Approximate values: calculated results with some random noise added.

The Ec − EF at the interface obtained with approximate r²SCAN+rVV10 with HSE06 band edges for P63/mmc MnAs(10-10) on P-4m2 Si3Ge(112) [diamond structure (110)] (remark: this method failed a lab check: a barrier's change between two metals on one substrate) is about 0.52 eV.
For La5Si3/Si (001), with Ag segregation (remark: this method failed its lab check), the Ec − EF at the interface expected from approximate r²SCAN with HSE06 band edges is about 0.44 eV.
Within the approximate r²SCAN with HSE06 band edges approximation, the Ec − EF at the interface for HfN/SiGe (110) (remark: this method failed its lab check) takes the value 1.1 eV.
Density functional theory with approximate r²SCAN+rVV10 with HSE06 band edges puts the Ec − EF at the interface for Sn (110) on a PbSe (110) substrate (remark: this method failed a lab check: a barrier's change between two metals on one substrate) at -0.1 eV.
Turning to Fm-3m LaSb(100) on Pmc21 ScAlN2(010) [wurtzite (10-10)] (remark: this method failed a lab check: a barrier's change between two metals on one substrate), the approximate r²SCAN+rVV10 with HSE06 band edges Ec − EF at the interface amounts to about 1.66 eV.
Estimated Ec − EF at the interface for Fe (110) in contact with Si3N4 (0001) (α-silicon nitride structure) (approximate r²SCAN+rVV10 with HSE06 band edges): 3.7 eV.
The approximate r²SCAN with hybrid band edges conduction band offset of Zr0.9Sr0.1O1.9 with respect to 4H-SiC for the 4H-SiC–Zr0.9Sr0.1O1.9 interface (remark: a learned potential made the glass; this method failed a lab check: barrier for electrons) is about -0.24 eV.
In the approximate r²SCAN+rVV10 with HSE06 band edges description of CoAl (110) on a CuGaS2 (101) substrate (remark: this method failed a lab check: a barrier's change between two metals on one substrate), the Ec − EF at the interface is about 1.23 eV.
Checked the approximate r²SCAN with HSE06 band edges Ec − EF at the interface for ZrSi2/SiGe (110) and got about 0.53 eV.
Property: Ec − EF at the interface; system: PdHg (110) on a NaInSe2 (10-14) substrate (remark: this method failed a lab check: a barrier's change between two metals on one substrate); approximate r²SCAN+rVV10 with HSE06 band edges value: 0.39 eV.
